formula & theory & remark & static dielectric constant ε$_{0}$ \\
\hline
a-GeO$_{2}$–HfO$_{2}$–PbO (72 mol% GeO$_{2}$, 22 mol% HfO$_{2}$, 6 mol% PbO) & ML-DFT-r2SCAN & a learned potential made the glass & 9.2 \\